Estimates for ideal, clean interfaces

When rhombohedral NiCl2(0001) on hexagonal Ba4Ta2O9(10-10) is calculated with ML-predicted r²SCAN+rVV10, the ideal work of separation is 0.25 J/m².
When the Ca(001)–aluminium diboride-type MgB2(10−11) interface is calculated with ML-predicted r²SCAN+rVV10 (remark: this method has passed no lab check, and failed one on pairs that react), the ideal work of separation is 1.71 J/m².
We ran ML-predicted r²SCAN+rVV10 on marcasite-type NiSb2(101) on trigonal Er2O2Se(0001) (remark: this method failed a lab check: work of separation) and found that its ideal work of separation is 0.59 J/m².
We ran ML-predicted r²SCAN+rVV10 on tetragonal Mo2B(001) on B2 LiTl(100) and found that its ideal work of separation is 2.27 J/m².
When cubic InP(110) on trigonal MgO2H2(0001) is calculated with ML-predicted r²SCAN+rVV10, the ideal work of separation is 0.28 J/m².
We ran ML-predicted r²SCAN+rVV10 on monoclinic As2Se3(010) on cubic GeTe(100) and found that its ideal work of separation is 0.32 J/m².
We ran ML-predicted r²SCAN+rVV10 on P63mc GaN(11-20) on Pbca HfO2(011) and found that its ideal work of separation is 1.53 J/m².
We ran ML-predicted r²SCAN+rVV10 on cubic LuMg(111) on 4H SiC(0001)A (remark: this method failed a lab check: work of separation) and found that its ideal work of separation is 4.42 J/m².
When cubic ScPdSb(110) on tetragonal YPO4(100) is calculated with ML-predicted r²SCAN+rVV10, the ideal work of separation is 1.47 J/m².
We ran ML-predicted r²SCAN+rVV10 on rhombohedral RbTmO2(10-14) on orthorhombic Y3TaO7(100) and found that its ideal work of separation is 1.42 J/m².
When rhombohedral Y2C(0001) on tetragonal NbAs(001) is calculated with ML-predicted r²SCAN+rVV10, the ideal work of separation is 2.75 J/m².
We ran ML-predicted r²SCAN+rVV10 on tetragonal TaP(001) on tetragonal SrWO4(001) (remark: this method failed a lab check: work of separation) and found that its ideal work of separation is 1.79 J/m².
When Pm-3m SrTl(100) on I-42m Ag2ZnSnS4(001) is calculated with ML-predicted r²SCAN+rVV10 (remark: this method failed a lab check: work of separation), the ideal work of separation is 2.5 J/m².
We ran ML-predicted r²SCAN+rVV10 on tetragonal FeF2(001) on tetragonal SnO2(100) and found that its ideal work of separation is 1.18 J/m².
When tetragonal Sr2Nb5O9(001) on orthorhombic SrSi6N8(100) is calculated with ML-predicted r²SCAN+rVV10 (remark: this method failed a lab check: work of separation), the ideal work of separation is 1.69 J/m².
We ran ML-predicted r²SCAN+rVV10 on tetragonal TaO2(110) on tetragonal Nb3B2(111) and found that its ideal work of separation is 3.11 J/m².
When MAX-phase Zr2InN(10-10) on trigonal TiTe2(0001) is calculated with ML-predicted r²SCAN+rVV10, the ideal work of separation is 1.09 J/m².
When Pm-3m LaZn(111) on R-3 CaSnO3(0001) is calculated with ML-predicted r²SCAN+rVV10 (remark: this method failed a lab check: work of separation), the ideal work of separation is 1.49 J/m².
When trigonal CaMg2As2(0001) on hexagonal BN(0001) is calculated with ML-predicted r²SCAN+rVV10, the ideal work of separation is 0.35 J/m².
We ran ML-predicted r²SCAN+rVV10 on Pnnm FeSe2(001) on R-3 MgPdF6(0001) and found that its ideal work of separation is 1.46 J/m².
When tetragonal Pt2Si(112) on orthorhombic ScGe(111) is calculated with ML-predicted r²SCAN+rVV10, the ideal work of separation is 2.53 J/m².
We ran ML-predicted r²SCAN+rVV10 on B1 MgO(100) on trigonal ThCu2P2(0001) and found that its ideal work of separation is 0.64 J/m².
We ran ML-predicted r²SCAN+rVV10 on 1T-PtTe2(0001) on cubic RuAl(111) and found that its ideal work of separation is 3.08 J/m².
When monoclinic Cu6Sn5(100) on B3 BeTe(110) is calculated with ML-predicted r²SCAN+rVV10 (remark: this method failed a lab check: work of separation), the ideal work of separation is 0.59 J/m².
When tetragonal Nb5Te4(100) on cubic CdSe(110) is calculated with ML-predicted r²SCAN+rVV10 (remark: this method failed a lab check: work of separation), the ideal work of separation is 0.23 J/m².
When rhombohedral As(0001) on cubic La(111) is calculated with ML-predicted r²SCAN+rVV10, the ideal work of separation is 1.72 J/m².
When cubic HfPdSn(110) on cubic Bi2Sn2O7(110) is calculated with ML-predicted r²SCAN+rVV10, the ideal work of separation is 1.71 J/m².
We ran ML-predicted r²SCAN+rVV10 on the Ni(111)–antifluorite-type Li2O(110) interface (remark: this method failed a lab check: a work of adhesion's change between two substrates) and found that its ideal work of separation is 1.37 J/m².
We ran ML-predicted r²SCAN+rVV10 on F-43m SiC(110) on P42/mnm FeGa3(101) and found that its ideal work of separation is 2.96 J/m².
When cubic ZnSe2(110) on tetragonal BaTiO3(210) is calculated with ML-predicted r²SCAN+rVV10, the ideal work of separation is 0.65 J/m².
We ran ML-predicted r²SCAN+rVV10 on P42/mnm TiO2(101) on R-3m KErS2(10-14) and found that its ideal work of separation is 0.65 J/m².
When tetragonal Nb3Si2(110) on cubic CoGa(110) is calculated with ML-predicted r²SCAN+rVV10, the ideal work of separation is 3.78 J/m².